Estimated by a model fitted to DFT

compound; case; functional; binding energy Eb (positive means attraction) for Al_{Si}^{0} + Al_{Si}^{0} -> (Al_{Si}-Al_{Si})^{0} [eV]
zinc-blende silicon carbide; aluminum substitutional on silicon neighboring an aluminum substitutional on silicon (Al_{Si}–Al_{Si}); surrogate HSE06 hybrid DFT; 0.17